ML estimates for known or invented materials

We ran ML-r2SCAN on LaMgPt2 [C2/m] and found that its estimated band gap is 0.0 eV.

When Lu2TeS2 [Immm] is calculated with ML-r2SCAN+rVV10, the mean lattice thermal conductivity with one isotope of each element at 300 K by the Boltzmann equation in r2SCAN is 5 W/(m K).

We ran ML-r2SCAN+rVV10 on the (100) surface of ZrSn2Se4 [C2/m] and found that its surface energy is 0.2 J/m2.

We ran ML-r2SCAN+D3 on melt-quenched amorphous Te-As-Mg (20 at.% As and 8 at.% Mg, balance Te) (remark: a learned potential made the glass) and found that its formation energy is 0.0 eV/atom.

We ran ML-r2SCAN on LiAsP2O7 [C2] and found that its electronic permittivity by r2SCAN is 3.0.

We ran an ML model of a dielectric-dependent hybrid with spin–orbit coupling on the BaTiO3/BaxPb1−xSnO3 (x = 0.5) heterojunction (substrate: BaHf0.75Ti0.25O3(001)) (remark: this method failed a lab check) and found that its electron barrier from the first layer into the second is -0.4 eV.

When F14 Sb1 Sr2 Ta1 [P21/c] is calculated with ML-r2SCAN, the hole mass is 23 m_e.

When Au1 La3 Rh8 [R-3m] is calculated with ML-r2SCAN, the phonon-limited resistivity at 300 K is 58 μΩ cm.

When the Al0.625Ga0.375As0.1875P0.8125/GaSb heterojunction (substrate: GaSb(001)) is calculated with ML-HSE06 with spin–orbit coupling (remark: this method failed a lab check), the electron barrier from the first layer into the second is 0.5 eV.

When Cs2Sc3ZrF12 [C222] is calculated with ML-r2SCAN+U, the energy of formation is -3.8 eV/atom.

We ran ML-r2SCAN with HSE06 band edges on YSb on AlN(000-1) (remark: this method failed a lab check) and found that its electron barrier is 2.4 eV.

We ran ML-r2SCAN on a learned potential's paths on vacancy-mediated N self-diffusion in N3 Sc2 Zr1 [Immm] (path: the easiest) and found that its migration barrier is 3.5 eV.

When amorphous As23Ga5Se72 is calculated with an ML model of a learned potential, the density is 4.3 g/cm³.

We ran ML-r2SCAN on a (111)-oriented surface of Al1 C3 Ho3 [P4/mmm] and found that its surface energy is 1.3 J/m2.

We ran ML-r2SCAN+rVV10 on C16H16CaN6O8 [P-1] and found that its energy of formation is -0.5 eV/atom.

We ran ML-r2SCAN on Cr2 O6 Sb1 [P42/mnm] and found that its bulk modulus is 236 GPa.

We ran ML-r2SCAN+rVV10 on Sn2ZrTiO8 [P2/c] and found that its shear modulus is 86 GPa.

When the In0.625Al0.1875Ga0.1875P/ZnS1−xSex (x = 0.5625) heterojunction (substrate: GaAs(001)) is calculated with ML-HSE06 with spin–orbit coupling (remark: this method failed a lab check), the hole barrier from the first layer into the second is 0.5 eV.

We ran ML-r2SCAN with HSE06 band edges on Pt3Sn/AlGaAs2(110) (remark: this method failed a lab check) and found that its electron barrier is 0.9 eV.

We ran ML-r2SCAN+rVV10 with HSE06 band edges on Fm-3m Au(100) on Fm-3m CaO(100) (remark: this method failed a lab check) and found that its electron barrier is 3.4 eV.

We ran ML-r2SCAN on melt-quenched amorphous Sc-La-O (cation ratio Sc:La = 55:45) (remark: a learned potential made the glass) and found that its formation energy is -3.4 eV/atom.

When a (102)-oriented surface of Ga2 Ge1 Mg1 P4 [I-42m] is calculated with ML-r2SCAN, the ionization energy is 5.5 eV.

When a (101)-oriented surface of Au1 La4 O18 Si5 [P1] is calculated with ML-r2SCAN+rVV10, the ionization energy is 6.3 eV.

When V_Sc[0] in C2 Mo1 Sc1 [Pnma] (μ_Sc at the Sc-rich limit) is calculated with ML-r2SCAN, the defect formation energy is 5.3 eV.